Approximate values from a learned model for known or invented materials (not first-principles results)

formula & space group & system & method & remark & result \\
\hline
monolayer HfSe2 on Au(110) & - & - & ML-r²SCAN+rVV10 & - & unrelaxed work of adhesion 0.74 J m⁻² \\
non-crystalline Si0.86Al0.14O0.23N1.13 & - & - & ML-r²SCAN with HSE06's shift & a learned potential made the glass; this method failed a lab check & predicted optical band gap Eg from the Tauc plot 4.75 eV \\
ruthenium containing dissolved arsenic at 600 kelvin & - & - & ML-DFT (r2SCAN) & - & free energy of solute segregation to grain boundaries -0.95 eV \\
CsErCdTe3 & Cmcm & at 300 K & ML-r²SCAN+rVV10 & - & κ_lat without phonon-isotope scattering 1.05 W/(m K) \\